Surrogate-model predictions

1. monoclinic ZrO2 in P21/c, Nb on Zr's site next to Nb on Zr's site: estimated HSE06 hybrid DFT pair binding energy for E_F at the CBM (energy cost of separating the pair) -0.1 eV
2. β-Si₃N₄, complex formed by an oxygen dopant on a nitrogen site and an interstitial sodium atom: ML-estimated HSE06 hybrid DFT pair binding energy for neutral pair from neutral constituents (energy cost of separating the pair) 2.89 eV
3. monoclinic ZnGaInO₄ in P2/m, complex formed by a silver dopant on an indium site and a lithium dopant on a gallium site, atomically ordered alloy: estimated HSE06 hybrid DFT pair binding energy for Ag_In (q = -1) + Li_Ga (q = -1) -> (Ag_In-Li_Ga) (q = -2) (energy cost of separating the pair) 0.13 eV
4. ceria (CeO₂), complex formed by a boron dopant on a cerium site and a missing oxygen atom: estimated HSE06 hybrid DFT pair binding energy for B_Ce (q = +1) + V_O (q = +2) -> (B_Ce-V_O) (q = +3) (energy cost of separating the pair) 0.78 eV
5. rhombohedral AlLaO₃, complex formed by an arsenic dopant on an oxygen site and a niobium dopant on an aluminum site: surrogate HSE06 hybrid DFT pair binding energy for As_O (q = -1) + Nb_Al (q = +1) -> (As_O-Nb_Al) (q = 0) (energy cost of separating the pair) 0.7 eV
6. tetragonal GeO₂, complex formed by a lanthanum dopant on a germanium site and an interstitial vanadium atom: ML-predicted HSE06 hybrid DFT pair binding energy for La_Ge (q = -1) + vanadiumᵢ (q = +1) -> (La_Ge-vanadiumᵢ) (q = 0) (energy cost of separating the pair) 0.88 eV
7. orthorhombic HfO₂ in Pca2₁, complex formed by an arsenic dopant on an oxygen site and a sodium dopant on a hafnium site: ML-estimated HSE06 hybrid DFT pair binding energy for As_O (q = +1) + Na_Hf (q = -3) -> (As_O-Na_Hf) (q = -2) (energy cost of separating the pair) 1.43 eV
8. ZnO, complex formed by a tantalum dopant on a zinc site and an oxygen self-interstitial: surrogate HSE06 hybrid DFT pair binding energy for Ta_Zn (q = +3) + Oᵢ (q = 0) -> (Ta_Zn-Oᵢ) (q = +3) (energy cost of separating the pair) 0.3 eV
9. β-Ga₂O₃ in C2/m, complex formed by a scandium dopant on a gallium site and a zinc dopant on a gallium site: ML-estimated HSE06 hybrid DFT pair binding energy for neutral pair from neutral constituents (energy cost of separating the pair) 0.06 eV
10. Ge, complex formed by a silicon substitutional and an interstitial potassium atom: surrogate HSE06 hybrid DFT pair binding energy for Si_Ge (q = 0) + Kᵢ (q = +1) -> (Si_Ge-Kᵢ) (q = +1) (energy cost of separating the pair) 0.03 eV
11. GaN, complex formed by a sulfur dopant on a nitrogen site and a silicon dopant on a nitrogen site: estimated HSE06 hybrid DFT pair binding energy for S_N (q = +1) + Si_N (q = -1) -> (S_N-Si_N) (q = 0) (energy cost of separating the pair) 0.41 eV
12. h-BN in P63/mmc, Na on B's site next to W on B's site: ML-predicted HSE06 hybrid DFT pair binding energy for Na_B (q = -1) + W_B (q = +1) -> (Na_B-W_B) (q = 0) (energy cost of separating the pair) 2.99 eV
13. GaAs, complex formed by a carbon dopant on a gallium site and an interstitial nickel atom: surrogate HSE06 hybrid DFT pair binding energy for neutral pair from neutral constituents (energy cost of separating the pair) 0.56 eV
14. sapphire (Al₂O₃), complex formed by a lutetium dopant on an aluminum site and an interstitial manganese atom: ML-HSE06 hybrid DFT pair binding energy for Lu_Al (q = 0) + Mnᵢ (q = +4) -> (Lu_Al-Mnᵢ) (q = +4) (energy cost of separating the pair) 0.16 eV
15. cubic Cu₂O in Pn3̄m, complex formed by an interstitial fluorine atom and an interstitial nitrogen atom: ML-estimated HSE06 hybrid DFT pair binding energy for neutral pair from neutral constituents (energy cost of separating the pair) 1.65 eV
16. rutile SnO₂, complex formed by an antimony dopant on a tin site and a silicon dopant on a tin site: ML-estimated HSE06 hybrid DFT pair binding energy for Sb_Sn (q = +1) + Si_Sn (q = +1) -> (Sb_Sn-Si_Sn) (q = +2) (energy cost of separating the pair) -0.21 eV
17. orthorhombic Si₂N₂O in Cmc2₁, complex formed by a fluorine dopant on an oxygen site and a titanium dopant on a silicon site: ML-predicted HSE06 hybrid DFT pair binding energy for F_O (q = +1) + Ti_Si (q = -1) -> (F_O-Ti_Si) (q = 0) (energy cost of separating the pair) 1.83 eV
18. diamond (C), complex formed by an interstitial copper atom and an interstitial vanadium atom: ML-predicted HSE06 hybrid DFT pair binding energy for E_F at the VBM (energy cost of separating the pair) -1.18 eV
19. bixbyite In2O3 in Ia-3, F on O's site next to Sb on In's site: surrogate HSE06 hybrid DFT pair binding energy for F_O (q = +1) + Sb_In (q = +2) + 2 e⁻ -> (F_O-Sb_In) (q = +1) (energy cost of separating the pair) -0.49 eV
20. alpha-quartz SiO₂ in P3₂21, complex formed by an arsenic dopant on an oxygen site and a carbon dopant on an oxygen site: ML-predicted HSE06 hybrid DFT pair binding energy for As_O (q = 0) + C_O (q = 0) -> (As_O-C_O) (q = 0) (energy cost of separating the pair) 2.96 eV
21. AlN, complex formed by a boron dopant on an aluminum site and an interstitial chromium atom: ML-estimated HSE06 hybrid DFT pair binding energy for E_F at midgap (energy cost of separating the pair) 0.99 eV
22. zinc-blende SiGe in F-43m, Ga on Ge's site next to Mg on Si's site, an ordered alloy: ML-HSE06 hybrid DFT pair binding energy for Ga_Ge (q = -1) + Mg_Si (q = 0) + h⁺ -> (Ga_Ge-Mg_Si) (q = 0) (energy cost of separating the pair) 0.58 eV
23. monoclinic ZrHfO₄ in Pc, complex formed by a scandium dopant on a hafnium site and a silicon dopant on an oxygen site, atomically ordered alloy: estimated HSE06 hybrid DFT pair binding energy for Sc_Hf (q = -1) + Si_O (q = +6) -> (Sc_Hf-Si_O) (q = +5) (energy cost of separating the pair) 1.85 eV
24. molybdenite (MoS₂) in P6₃/mmc, complex formed by an interstitial copper atom and an interstitial copper atom: estimated HSE06 hybrid DFT pair binding energy for Cuᵢ (q = +1) + Cuᵢ (q = +1) -> (Cuᵢ-Cuᵢ) (q = +2) (energy cost of separating the pair) -0.2 eV
25. cubic Sc2O3 in Ia-3, Ta on Sc's site next to W on Sc's site: ML-predicted HSE06 hybrid DFT pair binding energy for Ta_Sc (q = +2) + W_Sc (q = +1) -> (Ta_Sc-W_Sc) (q = +3) (energy cost of separating the pair) -0.2 eV
26. cubic Y₂O₃, complex formed by an indium dopant on an yttrium site and a sulfur dopant on an oxygen site: ML-HSE06 hybrid DFT pair binding energy for E_F at the CBM (energy cost of separating the pair) 0.73 eV
27. 3C-SiC in F4̄3m, complex formed by a germanium dopant on a silicon site and a tin dopant on a carbon site: surrogate HSE06 hybrid DFT pair binding energy for Ge_Si (q = 0) + Sn_C (q = 0) -> (Ge_Si-Sn_C) (q = 0) (energy cost of separating the pair) -0.19 eV
28. hafnon (HfSiO₄), complex formed by a boron dopant on a hafnium site and a zirconium dopant on a hafnium site: estimated HSE06 hybrid DFT pair binding energy for B_Hf (q = +2) + Zr_Hf (q = 0) -> (B_Hf-Zr_Hf) (q = +2) (energy cost of separating the pair) 0.05 eV
29. hexagonal La₂O₃ in P3̄m1, complex formed by an oxygen self-interstitial and an interstitial vanadium atom: ML-estimated HSE06 hybrid DFT pair binding energy for neutral pair from neutral constituents (energy cost of separating the pair) 3.89 eV
30. 2H-WS₂, complex formed by a fluorine dopant on a sulfur site and a fluorine dopant on a sulfur site: ML-HSE06 hybrid DFT pair binding energy for F_S (q = -1) + F_S (q = 0) -> (F_S-F_S) (q = -1) (energy cost of separating the pair) 0.73 eV
31. CdTe, complex formed by a hafnium dopant on a cadmium site and a nitrogen dopant on a tellurium site: ML-HSE06 hybrid DFT pair binding energy for Hf_Cd (q = +2) + N_Te (q = -1) -> (Hf_Cd-N_Te) (q = +1) (energy cost of separating the pair) 0.81 eV
32. rutile (TiO₂), complex formed by an arsenic dopant on an oxygen site and a strontium dopant on a titanium site: ML-HSE06 hybrid DFT pair binding energy for As_O (q = +1) + Sr_Ti (q = -2) -> (As_O-Sr_Ti) (q = -1) (energy cost of separating the pair) 0.4 eV